Neural-network predictions for real and hypothetical materials (not calculations)

film of Ta5Si3 on Cd2SeTe(110) by ML-DFT-r2SCAN => γ_int 1.43 J m⁻²
film of YGa6 on Si(100), with S segregation by ML-DFT-r2SCAN => γ_int 0.25 J m⁻²
Pd3P on H-terminated diamond(001) by ML-DFT-r2SCAN => γ_int 1.31 J m⁻²
film of Nb3Te4 on 3C-SiC(100) by ML-DFT-r2SCAN => γ_int 1.95 J m⁻²
film of IrSn2 on GaP(110) by ML-DFT-r2SCAN => γ_int 1.01 J m⁻²
film of V3Rh on InGaP2(001) by ML-DFT-r2SCAN => γ_int 0.24 J m⁻²
Ni3Ge on Ge(110) by ML-DFT-r2SCAN => γ_int 0.87 J m⁻²
film of ZrGa2 on ZnO(000-1) by ML-DFT-r2SCAN => γ_int -1.99 J m⁻²
film of WIr3 on SiGe(100) by ML-DFT-r2SCAN => γ_int 0.47 J m⁻²
film of ScH2 on diamond(111) by ML-DFT-r2SCAN => γ_int 2.42 J m⁻²
film of TaN on AlSb(110) by ML-DFT-r2SCAN => γ_int -0.62 J m⁻²
Hf3Rh5 on In2AsP(001) by ML-DFT-r2SCAN => γ_int 0.65 J m⁻²
film of Ta2B on BP(001) by ML-DFT-r2SCAN => γ_int 1.82 J m⁻²
film of ScGa2 on Si(100), with Pt segregation by ML-DFT-r2SCAN => γ_int 0.30 J m⁻²
film of Sc3Si5 on AlN(000-1) by ML-DFT-r2SCAN => γ_int 1.42 J m⁻²
film of PdSn on AlGaSb2(001) by ML-DFT-r2SCAN => γ_int 0.49 J m⁻²